Machine-learning estimates, not calculations

Pnma ZrPtGe(100) on P63/mmc Nb2GaC(0001) by surrogate r²SCAN+rVV10 => work of separation per unit area 4.1 J m⁻²
CoSi$_{2}$(110) [Fm$\bar{3}$m] on TaB$_{2}$(10$\bar{1}$1) [P6/mmm] by surrogate r²SCAN+rVV10 => work of separation per unit area 3.2 J m⁻²
I-4 Ni3P(101) on P63/mmc C(0001) by surrogate r²SCAN+rVV10 => work of separation per unit area 0.6 J m⁻²
SrAg$_{5}$(10$\bar{1}$0) [P6/mmm] on CrN(100) [Fm$\bar{3}$m] by surrogate r²SCAN+rVV10 (remark: this method failed a lab check: work of separation) => work of separation per unit area 1.4 J m⁻²
Ag$_{3}$AsS$_{4}$(010) [Pmn2$_{1}$] on Mg$_{2}$Si(111) [Fm$\bar{3}$m] by surrogate r²SCAN+rVV10 => work of separation per unit area 1.2 J m⁻²
TaSb$_{2}$(10$\bar{1}$) [C2/m] on Nb$_{3}$Te(111) [Pm$\bar{3}$n] by surrogate r²SCAN+rVV10 => work of separation per unit area 2.4 J m⁻²
HfSi(001) [Pnma] on SrWO$_{4}$(101) [I4$_{1}$/a] by surrogate r²SCAN+rVV10 (remark: this method failed a lab check: work of separation) => work of separation per unit area 0.9 J m⁻²
GaSb(110) [F$\bar{4}$3m] on CdF$_{2}$(110) [Fm$\bar{3}$m] by surrogate r²SCAN+rVV10 => work of separation per unit area 0.6 J m⁻²
Fm-3m PaN(111) on R-3m KLaS2(10-14) by surrogate r²SCAN+rVV10 (remark: this method failed a lab check: work of separation) => work of separation per unit area 1.2 J m⁻²
Ta$_{3}$Al$_{2}$C(110) [P4$_{1}$32] on Rb$_{2}$PbCl$_{6}$(110) [Fm$\bar{3}$m] by surrogate r²SCAN+rVV10 (remark: this method failed a lab check: work of separation) => work of separation per unit area 2 J m⁻²
V$_{2}$GaC(10$\bar{1}$0) [P6$_{3}$/mmc] on PbSe(100) [Fm$\bar{3}$m] by surrogate r²SCAN+rVV10 (remark: this method failed a lab check: work of separation) => work of separation per unit area 0.8 J m⁻²
Fm-3m Cu(111) on Ccce AuSn4(110) by surrogate r²SCAN+rVV10 => work of separation per unit area 2.1 J m⁻²